ML-r²SCAN gives Ba8Ag2Sn (C2/m) a plasma frequency of 1.38 eV.